B₃O₆Y (Cc); ML-HSE06; estimated band gap 7.2 eV
amorphous 70ZnO·18SnO₂·12MgO; ML-r²SCAN+rVV10 (remark: a learned potential made the glass); mass density ρ_m 5.6 g/cm^3
Ga₂PPd₂Pt₃Sr₃ (Pnma); ML-r2SCAN; E_f -0.9 eV atom⁻¹
amorphous 79GeO₂·21MgO; ML-r2SCAN (remark: a learned potential made the glass); static dielectric constant ε_0 8
Fe₃Os₄Ru (0 1 0) (Amm2); ML-r2SCAN; E_vac − E_F 4.9 eV
MgAg(111) [Pm3̄m] on GeO₂(110) [P4₂/mnm]; ML-r²SCAN+rVV10 (remark: this method failed a lab check); work of separation 1.8 J/m^2
VHf/a-SiO₂ interface; ML-r2SCAN (remark: a learned potential made the glass); unrelaxed work of adhesion 3.0 J/m^2
BaNbO₃(100) [Pm3̄m] on InPO₄(010) [Cmcm]; ML-r²SCAN+rVV10 (remark: this method failed a lab check); work of separation 1.7 J/m^2
BaLa/a-Al₂O₃ interface, with 2 interfacial O atoms per nm²; ML-r2SCAN (remark: a learned potential made the glass); unrelaxed work of adhesion 2.7 J/m^2
ZnO(0001) with an IrO₂ overlayer; ML-r²SCAN with HSE06 band edges (remark: this method failed a lab check); n-type Schottky barrier 1.2 eV
a-Ga₁₃Ge₁₂As₃₇S₃₈; ML-r²SCAN+D3 (remark: a learned potential made the glass); formation energy E_f -0.2 eV atom⁻¹
NiSn2O5 (P21/m); ML-HSE06; estimated band gap 2.4 eV
S₂Sn (I4₁/acd), point defect N_S; ML-r²SCAN+rVV10 with HSE06 band edges (remark: further charges may be stable); (+/0) level relative to the valence band maximum 0.8 eV
Mg₃Ni (P4₂/mnm); ML-r2SCAN; free-carrier plasma frequency 4.5 eV
PaAs(100) [Fm3̄m] on RbHoSe₂(0001) [R3̄m]; ML-r²SCAN+rVV10 (remark: this method failed a lab check); work of separation 0.2 J/m^2
CrHO₈S₃ (P2₁/c); ML-HSE06; estimated band gap 4.3 eV